Rough figures, taken from calculations and perturbed at random.

Result for Ga for Ge in plane 3 (site 3, with 2 Ge and 2 Si as neighbours) at a contact of amorphous Ti0.50(Si,Ge)0.50 on Si0.5Ge0.5, sample 10, approximate r2SCAN (VASP, relaxed, k points: 4) level, change in electron barrier height (ΔΦB,n): about 0.37 eV.
Note on As_Si at the a-Ti0.50Si0.50/Si contact (plane 4, site 1, 4 Si neighbours, sample 3): change in electron barrier height (ΔΦB,n) with approximate r2SCAN (Ansatz, on VASP's structure) is -0.35 eV.
For S for Si in plane 2 (site 2, with 2 Ti and 3 Si as neighbours) at a contact of amorphous Ti0.50Si0.50 on Si, sample 14, approximate HSE06 + SOC gives the change in electron barrier height (ΔΦB,n) as about 0.44 eV.
Within approximate r2SCAN (VASP, relaxed), the change in electron barrier height (ΔΦB,n) for As_Si at the a-Co0.50Si0.50/Si contact (plane 2, site 1, 4 Si neighbours, sample 2) comes to about -0.20 eV.
Within the approximate r2SCAN (VASP, relaxed) approximation, the change in electron barrier height (ΔΦB,n) for the S-doped a-Ti0.50(Si,Ge)0.50/Si0.5Ge0.5 contact (sample 2, dopant on Ge site 3 in plane 1, next to 3 Ti, 2 Ge and 1 Si) takes the value about -0.12 eV.
In this work, the change in electron barrier height (ΔΦB,n) for As_Si at the a-Ti0.33Si0.67/Si contact (plane 3, site 1, 4 Si neighbours, sample 3) at the approximate r2SCAN (VASP, relaxed) level is -0.6 eV.
Approximate r2SCAN (VASP, relaxed, k points: 4) change in electron barrier height (ΔΦB,n) for As for Si in plane 4 (site 1, with 4 Si as neighbours) at a contact of amorphous Zr0.50Si0.50 on Si, sample 1: -0.8 eV.
According to approximate HSE06 + SOC, the change in electron barrier height (ΔΦB,n) for B for Si in plane 1 (site 2, with 3 Ti and 3 Si as neighbours) at a contact of amorphous Ti0.50Si0.50 on Si, wide sample 4 equals 0.13 eV.
For Sn for Si in plane 4 (site 1, with 4 Si as neighbours) at a contact of amorphous Hf0.50Si0.50 on Si, sample 4, approximate HSE06 + SOC gives the change in electron barrier height (ΔΦB,n) as about -0.09 eV.
With the approximate r2SCAN (Ansatz, on VASP's structure) functional, the change in electron barrier height (ΔΦB,n) for C_Ge in the film at the a-Ti0.50(Si,Ge)0.50/Si0.5Ge0.5 interface (wide sample 6, site 24, coordinated by 7 Ti) works out to about 0.04 eV.
The change in electron barrier height (ΔΦB,n) that approximate HSE06 + SOC assigns to sample 3 of Si0.5Ge0.5 contacted by amorphous Ti0.50(Si,Ge)0.50 with the Si atom at site 1 of plane 4 (adjacent to 1 Ge and 3 Si) replaced by Ga is about 0.5 eV.
For sample 13 of Si0.5Ge0.5 contacted by amorphous Ti0.50(Si,Ge)0.50 with the Si atom at site 1 of plane 3 (adjacent to 1 Ge and 3 Si) replaced by Sn, approximate r2SCAN (Ansatz, on VASP's structure, force limit: 0.01, spin orbit: False) gives the change in electron barrier height (ΔΦB,n) as about 0.00 eV.
Note on the P_Si defect coordinated to 1 Ti and 4 Si at site 1 in plane 2 of Si/a-Ti0.50Si0.50 junction sample 11: change in electron barrier height (ΔΦB,n) with approximate r2SCAN (VASP, relaxed) is -0.2 eV.
This section concerns Se for Si in plane 2 (site 2, with 4 Si as neighbours) at a contact of amorphous Ni0.50Si0.50 on Si, sample 4, whose change in electron barrier height (ΔΦB,n) in approximate r2SCAN (VASP, relaxed) is about -0.59 eV.
Property: change in electron barrier height (ΔΦB,n); system: Ga for Ge in plane 1 (site 1, with 1 Ti, 2 Ge and 2 Si as neighbours) at a contact of amorphous Ti0.33(Si,Ge)0.67 on Si0.5Ge0.5, sample 4; approximate HSE06 (VASP, unrelaxed) value: 0.06 eV.
